Surrogate-model predictions

At the estimated r²SCAN+rVV10 level, K₂SiF₆(110)/Bi₂In₄S₉(001) shows a work of separation W_sep of 0.3 J/m2.
At the estimated r²SCAN+rVV10 level, the MgF₂(100)/Mg(0001) interface (remark: this method failed a lab check: a work of adhesion's change between two substrates) shows a work of separation W_sep of 0.3 J/m2.
According to estimated r²SCAN+rVV10, V₃Sn(110)/LiTl(110) has a work of separation W_sep of 2.48 J/m2.
According to estimated r²SCAN+rVV10, Fd-3m MgAl2O4(110) on P-43m Cu3TaSe4(110) has a work of separation W_sep of 0.94 J/m2.
According to estimated r²SCAN+rVV10, Cr₅B₃(001)/YbIn(100) has a work of separation W_sep of 3.62 J/m2.
According to estimated r²SCAN+rVV10, Pm-3m NdZn(100) on Immm CsS(010) (remark: this method failed a lab check: work of separation) has a work of separation W_sep of 1.31 J/m2.
At the estimated r²SCAN+rVV10 level, HfMo₂(111)/AgCl(100) (remark: this method failed a lab check: work of separation) shows a work of separation W_sep of 2.87 J/m2.
At the estimated r²SCAN+rVV10 level, tetragonal MoO₂(100)/Co₂FeAl(100) shows a work of separation W_sep of 2.12 J/m2.
At the estimated r²SCAN+rVV10 level, Cmcm CrB(111) on I-42d CuGaS2(103) (remark: this method failed a lab check: work of separation) shows a work of separation W_sep of 1.82 J/m2.
According to estimated r²SCAN+rVV10, Al(111)/MgGeN₂(100) (remark: this method failed a lab check: work of separation) has a work of separation W_sep of 1.92 J/m2.
At the estimated r²SCAN+rVV10 level, the LaScO₃(010)/Mg(0001) interface (remark: this method failed a lab check: a work of adhesion's change between two substrates) shows a work of separation W_sep of 1.45 J/m2.
At the estimated r²SCAN+rVV10 level, I41md TaP(001) on Fm-3m CsF(100) (remark: this method failed a lab check: work of separation) shows a work of separation W_sep of 0.96 J/m2.
According to estimated r²SCAN+rVV10, MoB(001)/Zr₅Si₃(101̄0) has a work of separation W_sep of 4.16 J/m2.
At the estimated r²SCAN+rVV10 level, F-43m AlSb(110) on P63mc BeO(11-20) shows a work of separation W_sep of 0.22 J/m2.
At the estimated r²SCAN+rVV10 level, CuS(0001)/FeNi₃(111) shows a work of separation W_sep of 2.57 J/m2.
According to estimated r²SCAN+rVV10, PtSi(101)/GdScO₃(001) (remark: this method failed a lab check: work of separation) has a work of separation W_sep of 1.6 J/m2.